Note: every value here is a machine-learned estimate of the named method's result; none was calculated or measured. Some random noise has been added.

In this work, the pair binding energy (neutral charge states, negative if unbound) for a complex of a substitutional F atom and one F atom in an interstitial position at nearest-neighbour separation in germanium at the estimated HSE06 level is 1.60 eV.
Q: What is the estimated r2SCAN segregation energy (best interface site versus semiconductor bulk, negative values favour pile-up) for the W_i defect sitting between the PdSi film and the Ge(001) surface (remark: an idealized interface)? A: about -2.5 eV.
Evaluating the work of separation (relaxed separated slabs minus the joined interface, per unit area, with the impurity on its preferred side) for the Na(110)/N-ended TaN(11-21) (ε-TaN structure) interface after the addition of 1.50 ML of O (remark: this method has passed no lab check, and failed one on pairs that react) with estimated r2SCAN+rVV10 gives about 1.7 J/m2.
[estimated HSE06] The pair binding energy for Bi occupying one Ge site and La on the Ge sublattice side by side in SiGe, ordered as zinc blende (the real alloy is random) (remark: all defects neutral) is 1.42 eV.
The short answer is that the estimated r2SCAN+rVV10 interfacial work of separation (both surfaces relaxed, impurity retained by the one that binds it more strongly) for Ag(001) bonded to HfC(001) (rock salt structure) with N at an areal density of 8.4 nm^-2 in between (remark: this method has passed no lab check, and failed one on pairs that react) is 1.45 J/m².
In this work, the segregation energy (final minus initial energy as the dopant leaves the semiconductor interior for the best interface site) for an interface between YNi and Ge(110) containing the Zr_i defect (remark: an idealized interface) at the estimated r2SCAN level is -1.9 eV.
For the In(101)/C54-type TiSi2(010) junction incorporating Si at 3.7 atoms per nm² (remark: this method has passed no lab check, and failed one on pairs that react), the relaxed interfacial work of separation at the estimated r2SCAN+rVV10 level of theory is 1.4 J/m2.
For the interface between Ir(001) and TiN(001) (rock salt structure) containing Al at an areal density of 7.5 nm^-2 (remark: not checked against measurements), we find the estimated r2SCAN relaxed adhesion energy (work per area to split the interface, minimized over which surface keeps the impurity) to be 1.4 J/m2.
We report the estimated HSE06 neutral-state binding energy for the Mo interstitial and Mo at an interstitial site in adjacent positions in the monoclinic ZrO2 lattice as about 0.7 eV.
The entry for Pt(111) bonded to Al2SiO5(101) (andalusite structure) with S at 6.6 atoms per nm² in between (remark: this method failed a lab check: a work of adhesion's change between two substrates) records the estimated r2SCAN+rVV10 relaxed film-substrate work of separation as 0.3 J/m².
The value we adopt for the estimated HSE06 pairwise binding energy of the Cr_i defect as a nearest neighbour of the Cr interstitial in 3C-SiC (remark: all defects neutral) is about 2.23 eV.
We consider TiSi2(001) (C54 structure) coated with Sn(100), with Cl at a coverage of 2/3 ML at the boundary (remark: not checked against measurements), for which the estimated r2SCAN separation energy per unit area (after relaxation, impurity kept on the side that minimizes the energy) is 0.21 J/m².
Result for a single Ti interstitial at the interface that Si(111) forms with Mo3Si (remark: an idealized interface), estimated r2SCAN level, segregation energy (final minus initial energy as the dopant leaves the semiconductor interior for the best interface site): -1.8 eV.
In estimated HSE06, the defect-defect binding energy associated with an extra H atom between lattice sites immediately neighbouring Ag substituting for Ga in zinc-blende GaSb (remark: all defects neutral) is about 1.14 eV.
Within the estimated r2SCAN approximation, the work of separation (relaxed, with the impurity staying on whichever surface gives the lower energy) for rock salt-type LiCl(001) coated with Hf(0001), with N at 1.20 monolayer coverage at the boundary (remark: not checked against measurements) takes the value 0.31 J/m².
Within estimated r2SCAN, the relaxed work of separation (cost per unit area of detaching the film, with the impurity on the more favourable face) for the Ag(001)/TaSi2(0001) (C40 structure) interface after the addition of Zr at 13.2 atoms per nm² (remark: not checked against measurements) comes to 2.68 J/m².
